# Surrogate-model predictions

Within ML-r²SCAN shifted to the HSE06 gap, cubic NaBaCoH6 (space group F-43m, No. 216) is found to have a n(589 nm) of 1.85.

hexagonal C4H10CdN2O5 (space group P63/mmc, No. 194) was studied in ML-r²SCAN+rVV10 shifted to the HSE06 gap, where its n(589 nm) equals 1.62.

monoclinic ScS2Br2 (space group C2/m, No. 12) was studied in ML-r²SCAN+rVV10 shifted to the HSE06 gap, where its n(589 nm) equals 2.30.

Within ML-r²SCAN+rVV10 shifted to the HSE06 gap, monoclinic ordered In0.5Ga0.5S (space group P2/m, No. 10) is found to have a n(589 nm) of 2.86.

Within ML-r²SCAN shifted to the HSE06 gap, Sr4GeSi (space group R-3m) is found to have a n(589 nm) of 3.83.

Within ML-r²SCAN shifted to the HSE06 gap, monoclinic ordered Cs0.5Li0.5F (space group C2/c, No. 15) is found to have a n(589 nm) of 1.48.

monoclinic KBCCl6 (space group P21/c, No. 14) was studied in ML-r²SCAN shifted to the HSE06 gap, where its n(589 nm) equals 1.71.

Cs6IBrO2 (space group P1) was studied in ML-r²SCAN+rVV10 shifted to the HSE06 gap, where its n(589 nm) equals 1.82.

Within ML-r²SCAN shifted to the HSE06 gap, hexagonal Ga4Fe2SeO7 (space group P63/mmc, No. 194) is found to have a n(589 nm) of 2.14.

monoclinic Na4AsSbO2 (space group P2/m, No. 10) was studied in ML-r²SCAN+rVV10 shifted to the HSE06 gap, where its n(589 nm) equals 2.80.

tetragonal CdBeSe2 (space group I-42d, No. 122) was studied in ML-r²SCAN+rVV10 shifted to the HSE06 gap, where its n(589 nm) equals 2.61.

Within ML-r²SCAN+U shifted to the HSE06 gap, triclinic Ni(TiO)4(PO4)4 (space group P1, No. 1) is found to have a n(589 nm) of 1.97.

Within ML-r²SCAN shifted to the HSE06 gap, α-chromium(III) oxide is found to have a n(589 nm) of 2.30.

Within ML-r²SCAN shifted to the HSE06 gap+SOC, tetragonal Rb5Te2Br (space group I4/mcm, No. 140) is found to have a n(589 nm) of 2.10.

trigonal KHgRhF6 (space group P312, No. 149) was studied in ML-r²SCAN shifted to the HSE06 gap, where its n(589 nm) equals 1.64.

monoclinic Ba2Ca2GdH11 (space group C2, No. 5) was studied in ML-r²SCAN shifted to the HSE06 gap, where its n(589 nm) equals 2.15.

Within ML-r²SCAN+rVV10 shifted to the HSE06 gap, triclinic C8H10Br2O2Ru (space group P-1, No. 2) is found to have a n(589 nm) of 1.92.

monoclinic MgBe2F6 (space group C2/c, No. 15) was studied in ML-r²SCAN shifted to the HSE06 gap, where its n(589 nm) equals 1.333.

Tl4GaBr5 (space group I4/mmm) was studied in ML-r²SCAN+rVV10 shifted to the HSE06 gap, where its n(589 nm) equals 2.42.

orthorhombic Ca2BP2F (space group Pnma, No. 62) was studied in ML-r²SCAN shifted to the HSE06 gap, where its n(589 nm) equals 2.84.

monoclinic ScNb2AlO8 (space group P2, No. 3) was studied in ML-r²SCAN shifted to the HSE06 gap, where its n(589 nm) equals 2.21.

orthorhombic CdGaAsS (space group I212121, No. 24) was studied in ML-r²SCAN+rVV10 shifted to the HSE06 gap, where its n(589 nm) equals 3.14.

monoclinic La3V3Bi4S6O9 (space group C2/m, No. 12) was studied in ML-r²SCAN+U shifted to the HSE06 gap, where its n(589 nm) equals 2.84.

Within ML-r²SCAN+rVV10 shifted to the HSE06 gap, Sr8AsP2NCl4 (space group Pmmn) is found to have a n(589 nm) of 2.49.